Estimates, from a fitted model

For each compound: ML-estimated bulk modulus [GPa]; ML-estimated Debye temperature [K]; ML-estimated total thermal conductivity [W/(m K)]; ML-estimated heat of formation [eV per atom]; ML-estimated atomic volume [Å³]
YSeB4 133 603 18 -0.78 11.75
GaPdAl (P63/mmc, hexagonal) 122 318 43 -0.63 15.78
Os2MnO6 (C2/c, monoclinic) 192 428 8 -1.4 10.96
ReSrH9 26.5 317 2.2 -0.22 9.66
Be3Al1.98Cr0.02Si6O18 177 807 10 -3.2 11.79
FeNbS3 66 326 3.7 -1.0 17.63
Pt1.7Rh2.3 273 367 90 -0.02 14.35
YbSiS3 48.3 281 1.6 -1.5 22.1
Dy2Al2SrS7 59 304 1.0 -2.0 22.3
MoK2O2F4 25.0 254 1.2 -2.7 15.74
IrNb2S (P63/mmc, hexagonal) 207 300 11 -0.74 16.15
Au0.5Pd0.5Te2 52 185 1.6 -0.18 25.7
Ti3ScSb2 94 294 11 -0.69 19.72
Ti0.92V0.08C0.98 247 915 31 -0.9 10.43
KPt3 131 220 25 -0.15 18.83
PdN2 127 421 60 0.36 10.27
MnV2H6C2O6 46.4 433 2.4 -1.3 10.01
ZnGd2S4 68 270 1.8 -1.9 23.2
Ba0.92Ni4P9.7Mn2.3 120 463 3.7 -0.55 15.02
Fe2Ni4K2H8Cl2O13 (Fdd2, orthorhombic) 54 384 2.7 -1.3 11.26
BaRu4Bi12 (Im-3, cubic) 72 165 0.8 -0.12 26.8
CeTeF 69 249 2.1 -2.9 23.5
Nb2I 63 209 6.7 -0.29 22.7
Cs2MgSn3Se7.6S0.4 18.0 150 0.51 -0.9 33.0
OsBr2O 37.5 177 3.1 -0.62 21.3
Y0.99La0.01As0.994P0.006O4 142 487 10 -2.7 13.01
ZnGa2H8 10.9 242 3.2 0.05 13.26
Sb1.86Cr0.14Te3 35.4 165 1.0 -0.14 31.3
Hf2NiBaO6 155 405 3.1 -3.2 12.78
Fe4Sb2O11 213 597 14 -1.7 10.69
C0.7Sn0.3 151 530 66 0.73 12.34
Zn7SmO12 148 426 3.1 -1.6 11.60